Machine-learning estimates, not calculations

{"compound": "Pm-3m Pd3Sn(100) on I41md NbP(103)", "method": "surrogate r2SCAN+rVV10", "work per unit area to separate the interface into two free surfaces [J m-2]": 3.33}
{"compound": "HfGe2(001)/LiPb(10-11)", "method": "surrogate r2SCAN+rVV10", "work per unit area to separate the interface into two free surfaces [J m-2]": 1.32}
{"compound": "Cu(001) in contact with β-YF3-type YF3(111)", "method": "surrogate r2SCAN+rVV10", "remark": "this method failed a lab check: a work of adhesion's change between two substrates", "reversible work per unit area to separate the interface into two free surfaces [J m-2]": 0.6}
{"compound": "Pd(100)/Nb3Pt(100)", "method": "surrogate r2SCAN+rVV10", "work per unit area to separate the interface into two free surfaces [J m-2]": 4.66}
{"compound": "Pm-3m TmMg(100) on P63/mmc Re(10-10)", "method": "surrogate r2SCAN+rVV10", "work per unit area to separate the interface into two free surfaces [J m-2]": 3.62}
{"compound": "Nb3Sn(100)/NiAl(110)", "method": "surrogate r2SCAN+rVV10", "work per unit area to separate the interface into two free surfaces [J m-2]": 3.06}
{"compound": "CdTe(100)/ErAuSn(110)", "method": "surrogate r2SCAN+rVV10", "work per unit area to separate the interface into two free surfaces [J m-2]": 1.16}
{"compound": "Pmmn RuB2(001) on P3221 SiO2(10-11)", "method": "surrogate r2SCAN+rVV10", "remark": "this method failed a lab check: work of separation", "work per unit area to separate the interface into two free surfaces [J m-2]": 2.14}
{"compound": "Pbcn W2C(010) on P63/mmc Ti2AlN(0001)", "method": "surrogate r2SCAN+rVV10", "work per unit area to separate the interface into two free surfaces [J m-2]": 5.37}
{"compound": "Ni3Sn4(20-1)/Pt(110)", "method": "surrogate r2SCAN+rVV10", "work per unit area to separate the interface into two free surfaces [J m-2]": 3.57}
{"compound": "ZrSi(111)/ZrSi2(010)", "method": "surrogate r2SCAN+rVV10", "work per unit area to separate the interface into two free surfaces [J m-2]": 3}
{"compound": "P4/nmm PbClF(001) on R-3m Cs2O(10-14)", "method": "surrogate r2SCAN+rVV10", "work per unit area to separate the interface into two free surfaces [J m-2]": 0.37}